Estimates, from a fitted model

Columns: ML-estimated modulus of rigidity [gigapascals]; ML-estimated thermal conductivity [W/m·K]; ML-estimated modulus of compression [GPa]
ErCsF4 19.3 1.7 42.0
Lu0.4Yb0.6 13.1 3.2 22.6
Rb0.7Cs0.3I 5.6 1.0 11.3
Mg0.16Fe0.84O 58 4.4 157
Cs0.95Rb0.05 0.77 18 2.08
V0.9S0.1O2 42.7 2.7 99
Ti2BS 110 31 164
Ta4.5Ti1.5AlSiC4 138 14 223